| Crystal | Symmetry | Theory | Result |
|---|---|---|---|
| Ca2YVO6 | P21/m | ML-r2SCAN+U | m*_DOS,h 4.4 m_0 |
| BaSrB8Te14 | P4/mmm | ML-DFT-HSE06 | estimated band gap with SOC 1.31 eV |
| C9H16N3Br2P | C2 | ML-r2SCAN+rVV10 shifted to the HSE06 gap | Vd 28.9 |
| RbBeBO3 | P213 | ML-DFT-r2SCAN | phonon contribution to the static permittivity 3.39 |
| Mg28Sc5Cu2Sb3 | P4/mmm | ML-DFT-r2SCAN | elastic constant C33 70 GPa |
| Be4GeS5 | I4 | ML-r2SCAN+rVV10 and r2SCAN | hole-polaron binding energy Eb 59 meV |
| Zr3Ag4Pt2 | C2/m | ML-DFT-r2SCAN | ε″ (interband, 0.75 eV) 41.2 |
| SrCu5Ge2 | Immm | ML-DFT-r2SCAN | 633 nm reflectance 64.0 % |